Surrogate-model predictions

[ML-HSE06] monoclinic HfO2 (P21/c), interstitial Co next to interstitial Fe: binding energy (positive if they attract) (Fermi level at the conduction band's bottom) = 0.33 eV
[estimated HSE06] B4 ZnO, B at the Zn position adjacent to Fe at an interstitial site: binding energy (positive if they attract) (B_Zn(+1) + Fe_i(0) → B_Zn–Fe_i(+1)) = 0.62 eV